Estimated by a model fitted to DFT

formula  functional  remark  W_sep [J/m^2]
P63/mmc AuSn(0001) on F-43m CuCl(111)A  surrogate r²SCAN+rVV10  this method failed a lab check: work of separation  1
fcc Pt(100)/tetragonal Cu2HgSiTe4(103) stack  surrogate r²SCAN+rVV10  this method failed a lab check: work of separation  2.8
cubic LaRh2(111)/orthorhombic Fe3C(110) stack  surrogate r²SCAN+rVV10  -  2.7
hexagonal Nb2AlC(0001)/orthorhombic Sr2Ge(010) stack  surrogate r²SCAN+rVV10  this method failed a lab check: work of separation  2.2